# Neural-network predictions for possibly hypothetical materials (not calculations)

melt-quenched amorphous Si21.7Y10.8Mg9.2O37.3N21 | ML-r²SCAN (remark: a learned potential made the glass) | energy of formation (E_form): -2.46 eV atom⁻¹